Estimates, from a fitted model

# ML-estimated C11 [GPa]; ML-estimated hardness [HV]
Cs3Cr2AgO8, 47, 226
AgRh3, 300, 147
Yb0.15Tb0.85, 51, 49.9
Rb2TmAgCl6, 46, 75
Co2La3, 53, 213
Rb2Ga3SnAs5, 65, 325
HoVS4, 100, 317
Tb0.2Ce0.8S, 200, 397
In0.8Co1.58Al4.74W0.88, 240, 699
Rb2NaScCl6, 43, 100
Cu2.9492Al0.8543Ga0.0545Be0.142, 160, 556
V0.05Mn0.95, 170, 732
Li3N0.9O0.1, 110, 443
Pm-3n Ti3Sn, 190, 670
Mg0.92Mn0.08O2H2, 140, 315
Al0.79Pt3.21, 330, 331
Fm-3m La0.98Mn0.02Te, 140, 151
KLiO, 90, 181
TmPt4Si, 270, 638
Be2In3Sn2Sb7, 76, 312
KSe, 30, 71
Ir3Mg, 360, 425
Mo3Sb6.1Te0.9, 180, 477
RbFeGe2S6, 52, 244